Surrogate-model predictions

film of Tc(0001) [P63/mmc] on ScGe2(010) [Cmcm] by ML-r²SCAN+rVV10 -> ideal work of separation 3.9 J/m2
film of ZrN(100) [Fm-3m] on TiRe(110) [Pm-3m] by ML-r²SCAN+rVV10 -> ideal work of separation 3.4 J/m2
film of Pt2Si(112) [I4/mmm] on Fe(100) [Im-3m] by ML-r²SCAN+rVV10 -> ideal work of separation 3.7 J/m2
film of ZrIr3(111) [Pm-3m] on NbN(10-10) [P-6m2] by ML-r²SCAN+rVV10 -> ideal work of separation 3.1 J/m2
film of SrSnO3(010) [Pnma] on CaS(100) [Fm-3m] by ML-r²SCAN+rVV10 -> ideal work of separation 2.1 J/m2
film of ScRh3(110) [Pm-3m] on BaTiO3(100) [Amm2] by ML-r²SCAN+rVV10 (remark: this method failed a lab check: work of separation) -> ideal work of separation 2.3 J/m2
film of Cu(110) [Fm-3m] on TiC(100) [Fm-3m] by ML-r²SCAN+rVV10 -> ideal work of separation 2.3 J/m2
C2/m NiPS3(001) on Fd-3m ZnFe2O4(111) by ML-r²SCAN+rVV10 -> ideal work of separation 0.7 J/m2
Fm-3m CoSi2(111) on Pm-3m TmIn3(110) by ML-r²SCAN+rVV10 -> ideal work of separation 2.2 J/m2
film of Mo2GaC(0001) [P63/mmc] on MoTe2(0001) [P63/mmc] by ML-r²SCAN+rVV10 (remark: this method failed a lab check: work of separation) -> ideal work of separation 2 J/m2
film of BaO(100) [Fm-3m] on Cu2CdGeTe4(001) [I-42m] by ML-r²SCAN+rVV10 -> ideal work of separation 0.7 J/m2
film of Mo3B2(201) [P4/mbm] on TiH2(112) [I4/mmm] by ML-r²SCAN+rVV10 -> ideal work of separation 3.1 J/m2
film of Zr(10-10) [P63/mmc] on AlSb(100) [F-43m] by ML-r²SCAN+rVV10 (remark: this method failed a lab check: work of separation) -> ideal work of separation 2.9 J/m2
film of TiO2(101) [I41/amd] on RuTe2(110) [Pa-3] by ML-r²SCAN+rVV10 -> ideal work of separation 0.3 J/m2
film of Na3PaF8(110) [I4/mmm] on CaF2(110) [Fm-3m] by ML-r²SCAN+rVV10 -> ideal work of separation 0.6 J/m2
film of Nb3B2(100) [P4/mbm] on Y3Ge5(001) [Fdd2] by ML-r²SCAN+rVV10 -> ideal work of separation 3.4 J/m2
Pnma LaYO3(110) on P63/mmc Al5C3N(0001) by ML-r²SCAN+rVV10 -> ideal work of separation 1.3 J/m2
film of LaRh(010) [Cmcm] on LiPb(10-11) [R-3m] by ML-r²SCAN+rVV10 -> ideal work of separation 1.4 J/m2
Mo-ended cubic perovskite-type SrMoO3(001)/CuZn(110) interface by ML-r²SCAN+rVV10 (remark: this method has passed no lab check, and failed one on pairs that react) -> ideal work of separation 1.6 J/m2
film of ScSe(100) [Fm-3m] on KMgF3(110) [Pm-3m] by ML-r²SCAN+rVV10 (remark: this method failed a lab check: work of separation) -> ideal work of separation 0.9 J/m2
film of In(101) [I4/mmm] on TaTe4(100) [P4/mcc] by ML-r²SCAN+rVV10 -> ideal work of separation 0.6 J/m2
Pm-3m LaMg(111) on P4/mmm MnPd(001) by ML-r²SCAN+rVV10 -> ideal work of separation 2.6 J/m2
film of CoSn2(100) [I4/mcm] on AlP(110) [F-43m] by ML-r²SCAN+rVV10 (remark: this method failed a lab check: work of separation) -> ideal work of separation 0.8 J/m2
P6/mmm YB2(11-20) on P213 ZrOS(110) by ML-r²SCAN+rVV10 (remark: this method failed a lab check: work of separation) -> ideal work of separation 2.4 J/m2